According to ML-r²SCAN+U, La2PrRhO6 [Pnma] (at 300 K) has an isotopically pure lattice thermal conductivity of 2.70 W/(m K). At the ML-r²SCAN+U level, zinc nickel oxide (Zn₃NiO₄) [Pmn2₁] (300 K) shows an isotopically pure lattice thermal conductivity of 29.2 W/(m K). According to ML-DFT (r2SCAN), sodium magnesium aluminum fluoride (NaMgAlF₆) [P4₂nm] (temperature: 300) has a mean lattice thermal conductivity with one isotope of each element at 300 K by the Boltzmann equation in r2SCAN of 5.6 W/(m K). According to ML-r²SCAN+rVV10, K₇Al₄SnGe₂As₂P₃ [P1] (300 K) has an isotopically pure lattice thermal conductivity of 1.56 W/(m K). According to ML-DFT (r2SCAN), CdBr2 [P63mc] (at 300 K) has an isotopically pure lattice thermal conductivity of 1.58 W/(m K). According to ML-r²SCAN+U, lutetium nickel oxide (Lu₂NiO₄) [Cccm] (300 K) has an isotopically pure lattice thermal conductivity of 8.0 W/(m K). According to ML-r²SCAN+rVV10, neptunium barium telluride (NpBaTe₃) [P-31m] (300 K) has an isotopically pure lattice thermal conductivity of 1.35 W/(m K). According to ML-DFT (r2SCAN), potassium palladium oxide (KPd₂O₃) [R-3m] has a mean lattice thermal conductivity with one isotope of each element at 300 K by the Boltzmann equation in r2SCAN of 8.8 W/(m K). At the ML-DFT (r2SCAN) level, La2YScTe6 [Fmm2] (at 300 K) shows an isotopically pure lattice thermal conductivity of 1.24 W/(m K). At the ML-r²SCAN+U level, strontium calcium molybdenum oxide (Sr₂CaMoO₆) [Fm-3m] (300 K) shows an isotopically pure lattice thermal conductivity of 1.93 W/(m K). At the ML-r²SCAN+rVV10 level, zinc beryllium sulfide (ZnBeS₂) [Pmc2₁] (300 K) shows an isotopically pure lattice thermal conductivity of 25.4 W/(m K). At the ML-DFT (r2SCAN) level, La3(BO3)S3 [P-1] (at 300 K) shows an isotopically pure lattice thermal conductivity of 2.75 W/(m K). According to ML-r²SCAN+rVV10, rubidium gadolinium mercury selenide (RbGdHgSe₃) [Cmcm] (300 K) has an isotopically pure lattice thermal conductivity of 0.89 W/(m K). At the ML-DFT (r2SCAN) level, strontium lanthanum scandium oxide (SrLaSc₃O₇) [Cmm2] (300 K) shows an isotopically pure lattice thermal conductivity of 2.81 W/(m K). According to ML-DFT (r2SCAN), zinc gallium palladium oxide (ZnGa₄Pd₄O₁₃) [Cm] (temperature: 300) has a mean lattice thermal conductivity with one isotope of each element at 300 K by the Boltzmann equation in r2SCAN of 9.8 W/(m K). According to ML-r²SCAN+U, Ni₅(SeO₃)₄Cl₂ [P-1] (300 K) has an isotopically pure lattice thermal conductivity of 2.70 W/(m K).